Calculated results with some random noise added

approximate HSE06 run on low quartz (SiO2), complex of K at an interstitial site and S on the O sublattice at nearest-neighbour separation (remark: S_O–K_i(+1) is lower with its parts further apart) finished: binding energy of the +1 complex = -0.08 eV
approximate HSE06 run on diamond, nearest-neighbour configuration of B at a site normally held by C and B on the C sublattice finished: energy released by the reaction B_C(-1) + B_C(-1) + h⁺ → B_C–B_C(-1) = 0.7 eV
approximate HSE06 run on diamond-cubic Ge [Fd-3m], interstitial H immediately neighbouring a single Sn atom replacing Ge finished: (+1/-1) level measured from the valence band maximum = 0.39 eV
approximate HSE06 run on hafnon, HfSiO4, interstitial H in the first coordination shell of the Ti_Hf substitutional defect finished: binding energy with pair and constituents neutral = 3.08 eV
approximate r2SCAN run on GaSb [F-43m], interstitial Mn diffusion, zinc-blende, charge +2, unpaired electrons: 5 finished: rate-limiting migration barrier (in all three dimensions) = 0.09 eV
approximate HSE06 run on Si-I, As substituting for Si next to Zn replacing a Si atom finished: binding energy evaluated at the conduction band's bottom = 1.3 eV
approximate HSE06 run on wurtzite AlN, Hf on Al's site next to Ti on Al's site finished: binding energy (positive if they attract) (Hf_Al(0) + Ti_Al(-1) → Hf_Al–Ti_Al(-1)) = 0.52 eV
approximate HSE06 run on β-Si3N4, V_Si defect and C occupying one Si site on neighbouring sites (remark: the host may rearrange around C_Si–v_Si(-1); C_Si–v_Si can rearrange into a lower defect) finished: position of the 0/-1 level above the VBM = 1.81 eV
approximate HSE06 run on 4H-SiC, B-on-C substitution paired with B occupying one Si site at nearest-neighbour distance finished: pair binding energy at total charge -1 = 0.95 eV
approximate HSE06 run on hexagonal GaN, Cd_Ga-S_N pair finished: energy lowering upon pairing, Cd_Ga(0) + S_N(+1) → Cd_Ga–S_N(+1) = -0.18 eV
approximate HSE06 run on zinc-blende CdTe, complex of P at a site normally held by Te and one P atom in place of a host Te atom at nearest-neighbour separation (remark: a lower state of P_Te–P_Te(+1) may be missing) finished: energy of the +1/-2 transition above the valence band top = 0.6 eV
approximate HSE06 run on monoclinic ZrO2, complex of one Nb atom in place of a host Zr atom and Sr on the Zr sublattice at nearest-neighbour separation (remark: the host may rearrange around Nb_Zr–Sr_Zr(+1); the host may rearrange around Sr_Zr(0)) finished: fixed-charge binding energy for Nb_Zr(+1) + Sr_Zr(0) → Nb_Zr–Sr_Zr(+1) = 0.08 eV
approximate HSE06 run on wurtzite ZnO, Cu on Zn's site next to Sn on Zn's site finished: binding energy at E_F = mid-gap = 0.33 eV
approximate HSE06 run on rock-salt MgO, scandium substituting for magnesium next to scandium replacing a magnesium atom finished: energy of the +1/0 transition above the valence band top = 6.12 eV
approximate HSE06 run on InGaZnO4 [P2/m], O vacancy paired with the O vacancy, an ordered alloy (remark: v_O–v_O(+4) may not be converged) finished: transition level for +4/+2 relative to the VBM = 1.85 eV
approximate r2SCAN run on zinc-blende InP, Ni in interstitial configuration with charge 0 finished: rate-limiting migration barrier (in all three dimensions) = 0.76 eV
approximate HSE06 run on θ-Al2O3, Mg at a site normally held by Al paired with one Hf atom in place of a host Al atom at nearest-neighbour distance finished: binding energy (positive if they attract) (Fermi level at mid-gap) = 0.43 eV
approximate HSE06 run on polar orthorhombic HfO2, La replacing a Hf atom next to Zr on the Hf site (remark: the host may rearrange around La_Hf–Zr_Hf(+1); the host may rearrange around La_Hf(+1)) finished: energy lowering upon pairing, La_Hf(+1) + Zr_Hf(0) → La_Hf–Zr_Hf(+1) = 0.2 eV
approximate HSE06 run on Hf0.5Zr0.5O2 in hafnia's polar orthorhombic form, with Hf and Zr in alternate (001) planes, Al occupying one Hf site next to a vacancy left by a missing O atom finished: binding energy of the pair in charge state -3 = 0.08 eV
approximate r2SCAN run on BeO [P63mc], Zr_i^+4, wurtzite (remark: In r2SCAN a form with the displaced host atom further from the guest, or the host further rearranged, lies up to 0.1 eV below the lowest compact form) finished: migration barrier (in all three dimensions) = 1.94 eV
approximate HSE06 run on 2H-MoS2, C on S's site next to a vacancy of S finished: binding energy in the neutral charge state = 1.18 eV
approximate HSE06 run on monoclinic Ga2O3, nearest-neighbor pair of the Ga vacancy and Zr substituting for Ga (remark: Zr_Ga–v_Ga can rearrange into a lower defect; v_Ga can rearrange into a lower defect) finished: binding energy (positive if they attract) (Zr_Ga(+1) + v_Ga(-1) → Zr_Ga–v_Ga(0)) = 0.27 eV
approximate HSE06 run on sinoite (Si2N2O), N at an O site paired with a missing O atom (remark: at or just beyond a band edge in HSE06) finished: energy of the -2/-3 transition above the valence band top = 6.79 eV
approximate HSE06 run on zinc-blende GaP, O at a site normally held by P directly beside a vacancy left by a missing Ga atom (remark: v_Ga can rearrange into a lower defect) finished: binding energy for O_P(+1) + v_Ga(-2) → O_P–v_Ga(-1) = 1.97 eV
approximate HSE06 run on 2H-WSe2 [P63/mmc], N_Se-N_Se complex (remark: N_Se–N_Se(-2) has its parts in two layers) finished: energy gain upon N_Se(-1) + N_Se(-1) → N_Se–N_Se(-2) = 0.14 eV
approximate HSE06 run on zinc-blende GaAs, In occupying one Ga site in the first coordination shell of Ga on the As sublattice finished: thermodynamic charge transition level (+1/0) from the valence band = 0.02 eV
approximate HSE06 run on SrTiO3, La_i, q = +3, tetragonal (remark: In r2SCAN a form with the displaced host atom further from the guest, or the host further rearranged, lies up to 0.8 eV below the lowest compact form) finished: migration enthalpy (in all three dimensions) = 1.64 eV
approximate r2SCAN run on Sc2O3, Ag_i^+1, bixbyite finished: kinetic barrier to long-range diffusion (in all three dimensions) = 1.18 eV
approximate HSE06 run on rhombohedral LiTaO3, mobile interstitial As with charge +5 (remark: The lowest form's or the saddle's largest moves, in the smaller cell and then in HSE06, add up to over 0.8 Å, so HSE06's value is less sure) finished: rate-limiting migration barrier (in all three dimensions) = 3.2 eV
approximate r2SCAN run on zinc-blende ZnSe, Sb on interstitial sites with charge +1 finished: kinetic barrier to long-range diffusion (in all three dimensions) = 0.63 eV
approximate r2SCAN run on ZnTe [F-43m], O(i) in charge state -2, zinc-blende finished: activation energy for migration (in all three dimensions) = 2.39 eV
approximate r2SCAN run on zinc-blende ZnS, vacancy-mediated N_S (V_S partner) in the -1 charge state (remark: The lowest form's or the saddle's largest moves, in the smaller cell and then in HSE06, add up to over 0.8 Å, so HSE06's value is less sure) finished: energy barrier for diffusion (excluding formation) (in all three dimensions) = 3.4 eV